compound; functional; remark; electron barrier [eV]
film of Ca2In on silicon(111), with W segregation; ML-r²SCAN with HSE06 band edges; this method failed a lab check; 0.53
film of trinickel boride on silicon(111); ML-r²SCAN with HSE06 band edges; this method failed a lab check; 0.57
film of Ti2Pd3 on F-terminated diamond(001); ML-r²SCAN with HSE06 band edges; this method failed a lab check; 0.66
film of ScPd2Ga on InAlAs2(001); ML-r²SCAN with HSE06 band edges; this method failed a lab check; 0.38
Hf4CuSi4 on GaAs(110); ML-r²SCAN with HSE06 band edges; this method failed a lab check; 0.49
PdSb2 on AlSb(001); ML-r²SCAN with HSE06 band edges; this method failed a lab check; 1.08
TaPd3 on ZnO(000-1); ML-r²SCAN with HSE06 band edges; this method failed a lab check; 0.49
film of pentatantalum trisilicide on cadmium selenide (10-10); ML-r²SCAN with HSE06 band edges; this method failed a lab check; -0.18
film of trinickel silicide on AlGaN2(000-1); ML-r²SCAN with HSE06 band edges; this method failed a lab check; 1.75
ScPt on β-Ga2O3(010); ML-r²SCAN with HSE06 band edges; this method failed a lab check; 0.10
Tb on AlAs(110); ML-r²SCAN with HSE06 band edges; "this method failed a lab check; 4f levels left out"; 0.56
Re on 6H-SiC(0001); ML-r²SCAN with HSE06 band edges; this method failed a lab check; 1.26
film of Ti3Ir on SiGe(001); ML-r²SCAN with HSE06 band edges; this method failed a lab check; 0.48
film of NbZn3 on O-terminated diamond(111); ML-r²SCAN with HSE06 band edges; this method failed a lab check; 3.85
film of zirconium nitride on silicon(111); ML-r²SCAN with HSE06 band edges; this method failed a lab check; 0.45